Estimates, from a fitted model

For each compound: ML-estimated fundamental gap [eV]; ML-estimated volume per atom [Å³]; ML-estimated rigidity modulus [gigapascals]; ML-estimated linear thermal expansion coefficient [10⁻⁶ K⁻¹]; ML-estimated static dielectric constant ε_s
potassium rhodium oxide (KRhO2) = 1.85, 12.77, 63, 11, 10
terbium gallium selenide (Tb3GaSe6) = 1.96, 25.3, 28, 12, 14
cerium dysprosium oxide (CeDyO3) = 2.83, 14.96, 64, 10, 21
RbV2P0.92Mn0.08S10 = 1.34, 23.9, 9, 23, 8
barium mercury selenide (Ba0.01Hg0.99Se) (P3221) = 1.41, 26.7, 13, 24, 20
BaHBr0.15Cl0.85 = 4.51, 23.7, 19, 24, 9
tin zirconium titanium sulfide (SnZr0.88Ti0.12S3) = 1.21, 23.3, 20, 11, 30
KBiTe2 = 0.58, 36.3, 16, 23, 34
Y1.96Gd0.04Mo4O15 = 3.50, 15.65, 28, 7.3, 9
lead strontium sulfide (Pb0.63Sr0.37S) = 1.81, 26.8, 29, 18, 43
potassium cesium iron selenide (K0.95Cs0.05FeSe2) (Immm) = 0.94, 28.0, 10, 23, 11
Cd0.2Ga0.8Sb0.43Te0.57 = 1.03, 29.2, 22, 9, 14
cesium gadolinium chloride (Cs3GdCl6) = 5.78, 37.8, 7.5, 29, 6.4
EuTaO4 = 4.40, 12.57, 75, 6.4, 18
cesium indium gold bromide (CsIn0.72Au0.18Br3) = 2.39, 36.2, 7.3, 31, 10
NaNbS2O7 = 3.52, 13.70, 21, 21, 12
copper barium tin selenide (CuBaSnSe4) = 1.52, 28.3, 17, 14, 13
osmium(IV) bromide = 1.22, 29.1, 7.4, 29, 5.8
cesium copper silver selenide (CsCu0.04Ag0.96Se4) = 1.55, 30.9, 8.0, 27, 10
Ba2HSb7Se14 = 1.16, 27.8, 13, 18, 43
iron barium selenide (Fe0.25Ba0.75Se) = 1.58, 31.3, 20, 14, 13
Dy1.8Er1.2Al0.5SiS7 = 2.53, 20.8, 35, 11, 15
scandium manganese silicide (Sc0.44Mn10.56Si19) = 0.66, 12.35, 120, 11, 38
ZnC12N4Cl2 = 3.63, 16.34, 8.0, 19, 4.1